| Crystal | Space group | System | Method | Remark | Result |
|---|---|---|---|---|---|
| LaTe/InAs (001) stack | - | - | ML-r2SCAN | - | interface energy -0.1 J m⁻² |
| NaGeO(PO4) | C2/c | O_i, under the most favorable growth conditions for the defect | ML-r2SCAN with HSE06 band edges | further charges may be stable | E_form (E_F at midgap) 3.5 eV |
| Bi2Te3 monolayer on a Pt (110) electrode | - | - | ML-r2SCAN+rVV10 | - | work of separation without relaxation 2.7 J m⁻² |
| NaZnF5 | P21/c | - | ML-r2SCAN | - | heat of formation -1.9 eV per atom |
| TmYO3 | Ibca | - | an ML model of an optimally tuned hybrid with spin-orbit coupling | 4f levels left out | estimated band gap 6.5 eV |
| Sc5Sn3 on ZnO(0001) | - | - | ML-r2SCAN with HSE06 band edges | this method failed a lab check | electron barrier height -0.5 eV |
| TaAl2 | Cmmm | (010) facet | ML-r2SCAN | - | work function 4.2 eV |
| CaZn15Nb8N24 | P1 | (010) facet | ML-r2SCAN | - | IP 4.8 eV |
| amorphous Ta0.51Si0.49OxNy (N/(N+O) = 0.32) | - | - | ML-r2SCAN | a learned potential made the glass | ΔE_form -2.2 eV per atom |
| K2TeO3 | P-3 | H_i | ML-r2SCAN with HSE06 band edges | further charges may be stable | charge-state transition level (0/+) referenced to the VBM 3.0 eV |
| Mg3Zr12Al4N8 | Pmm2 | (111) facet | ML-BEEF-vdW, on RPBE's structures | - | H adsorption energy (BEEF-vdW) -1.0 eV |
| SrIn2GeO6 | Cmc21 | (110) facet | ML-r2SCAN | - | specific surface energy 0.9 J m⁻² |
| BaCu(SO4)2 | C2/m | - | ML-r2SCAN | - | CBM effective mass 17 m0 |
| Ce3Ti2N6 | I4/mmm | (100) facet | ML-r2SCAN | - | specific surface energy 1.4 J m⁻² |
| Mo2GeN | P63/mmc | (20-21) facet | ML-r2SCAN | - | specific surface energy 1.5 J m⁻² |
| Zn4Se3S | Pmn21 | (110) surface | ML-r2SCAN | - | IP 6.1 eV |